Surrogate-model predictions

I-42d AgGaS2(101) on P4/nmm Ba2OTe(001) by ML-estimated r²SCAN+rVV10 → ideal work of separation 0.6 J m-2
P4/nmm ZrSiSe(001) on I4mm BaSrTi2O6(110) [perovskite (100)] by ML-estimated r²SCAN+rVV10 (remark: this method failed a lab check: work of separation) → ideal work of separation 0.5 J m-2
V-terminated VB2(0001)/Sr(001) interface by ML-estimated r²SCAN+rVV10 (remark: this method has passed no lab check, and failed one on pairs that react) → ideal work of separation 1.6 J m-2
cubic Cu3TaS4(110) covered by monoclinic LaTaO4(001) by ML-estimated r²SCAN+rVV10 → ideal work of separation 1 J m-2
Pnma CaH2(011) on I-42m Zr3GeO8(101) by ML-estimated r²SCAN+rVV10 → ideal work of separation 1.9 J m-2
TiAl(101) on NbSi2(0001) (C40 structure) by ML-estimated r²SCAN+rVV10 (remark: this method has passed no lab check, and failed one on pairs that react) → ideal work of separation 4.1 J m-2
Fm-3m CaO(100) on R-3c GaF3(10-14) by ML-estimated r²SCAN+rVV10 → ideal work of separation 0.7 J m-2
hexagonal Li3As(10-10) covered by tetragonal MoSi2(110) by ML-estimated r²SCAN+rVV10 (remark: this method failed a lab check: work of separation) → ideal work of separation 1.3 J m-2
AgMg(110) on RhSi(001) (FeSi structure) by ML-estimated r²SCAN+rVV10 (remark: this method has passed no lab check, and failed one on pairs that react) → ideal work of separation 2.4 J m-2
rhombohedral ZnGeO3(0001) covered by bcc V(110) by ML-estimated r²SCAN+rVV10 (remark: this method failed a lab check: work of separation) → ideal work of separation 2 J m-2
Pna21 CdP2(100) on P42/nmc HfO2(100) by ML-estimated r²SCAN+rVV10 → ideal work of separation 1 J m-2
tetragonal Na2HgO2(001) covered by cubic LiI(100) by ML-estimated r²SCAN+rVV10 → ideal work of separation 0.2 J m-2
tetragonal Bi2O2Se(103) covered by orthorhombic AgCuS(010) by ML-estimated r²SCAN+rVV10 → ideal work of separation 0.6 J m-2
cubic AgCl(110) covered by orthorhombic CoB(210) by ML-estimated r²SCAN+rVV10 (remark: this method failed a lab check: work of separation) → ideal work of separation 1.3 J m-2
tetragonal BaWO4(001) covered by hexagonal AuSn(10-10) by ML-estimated r²SCAN+rVV10 (remark: this method failed a lab check: work of separation) → ideal work of separation 0.4 J m-2
rhombohedral Bi(01-12) covered by marcasite-type CuSe2(010) by ML-estimated r²SCAN+rVV10 → ideal work of separation 0.4 J m-2